# Learned estimates of DFT results for materials that may not exist

With ML-DFT-r2SCAN, we obtain for C17H17N3OS in #2 a static dielectric constant of 4.12. With ML-DFT-r2SCAN, we obtain for Sc2Zn in #139 a K0 of 69 GPa. Calculations on a vacant Se site in K4CuIn5Se10 in #82 (in the growth limit that most favours this defect) with ML-r²SCAN+rVV10 with HSE06 band edges (remark: further charges may be stable) yield an E_form (EF at midgap) of 1.18 eV. Calculations on Sc4Ge2O (105) in #139 with ML-DFT-r2SCAN yield an electron work function of 3.03 eV. With ML-r²SCAN+rVV10, we obtain for amorphous Ti83C17 oxide (remark: a learned potential made the glass) a modulus of elasticity in tension of 105 GPa. Calculations on Be replacing B in beta-tin tetraborate (in the growth limit that most favours this defect) with ML-r²SCAN with HSE06 band edges (remark: further charges may be stable) yield an E_form (EF at midgap) of -0.32 eV. With ML-DFT-r2SCAN, we obtain for Sr2CoAlO6 (331) in #225 an electron work function of 5.58 eV. Calculations on bcc Li(100) grown on hexagonal YCuO2(11-20) with ML-r²SCAN+rVV10 (remark: this method failed a lab check) yield a separation work of 1.39 J/m2. Calculations on MgRhIn3 in P4/mnc with ML-DFT-r2SCAN yield a K0 of 78 GPa. With ML-DFT-r2SCAN, we obtain for LaMg2Pd in C2 a K0 of 53 GPa. Calculations on the Au host with Ba solute at T = 650 K with ML-DFT-r2SCAN yield a grain-boundary segregation free energy ΔG_seg of -1.62 eV. Calculations on Zr6Ga8W3C5 in P-4m2 with ML-DFT-r2SCAN yield a predicted energy band gap of 0.00 eV. Calculations on the junction between Sr0.5Pb0.5Sn0.75Ti0.25O3 and KNbxSb1−xO3 (x = 0.5), pseudomorphic on SrTiO3(001) with an ML model of a dielectric-dependent hybrid + SOC (remark: this method failed a lab check) yield a ΔEv (first layer relative to the second layer) of 1.21 eV. Calculations on rhombohedral KLaO2(10-14) on a tetragonal BaS3(001) substrate with ML-r²SCAN+rVV10 with HSE06 band edges yield a ΔEv (film relative to the substrate) of 0.95 eV. Calculations on Rb2GdScO4 in #60 with ML-r²SCAN+rVV10 (remark: without LO-TO splitting) yield a maximum zone-center phonon frequency (no LO-TO splitting) of 600 1/cm. Calculations on NbPt3Al2 (10-11) in #164 with an ML model of the study of adsorption in HSE06 (starting from r²SCAN's structures) yield a COOH adsorption energy (HSE06) of -1.61 eV. With ML-DFT-r2SCAN, we obtain for Fe3Cr in Fm-3m (remark: without LO-TO splitting) a maximum zone-center phonon frequency (no LO-TO splitting) of 291 1/cm. With ML-r²SCAN+rVV10, we obtain for Fr2Mn3S4 in Fmmm an electron effective mass of 2.43 m_e. With ML-DFT-r2SCAN, we obtain for Ag4SSe2 in #1 an ε∞ (r2SCAN) of 12.0. With ML-r²SCAN+rVV10 with HSE06 band edges, we obtain for Pt3Sn(111) on Pb-ended PbTiO3(100) (tetragonal perovskite structure) an electron barrier height of 1.79 eV. With ML-DFT-r2SCAN, we obtain for Ba3Gd4Y2Si9O30 in Pmc21 an ε∞ of 3.10. Calculations on TiPt/a-Al2O3 with ML-DFT-r2SCAN (remark: a learned potential made the glass; this method failed a lab check) yield a gate electrode EWF of 4.06 eV. With ML-r²SCAN+rVV10, we obtain for Si0.38C0.38N0.15O0.09 glass (2.289 g/cc) (remark: a learned potential made the glass) a modulus of elasticity in tension of 151 GPa. With ML-r²SCAN+rVV10, we obtain for a neutral Te vacancy in Zn15PdTe15 in Pmn21 (Te-rich) a formation enthalpy of 2.75 eV.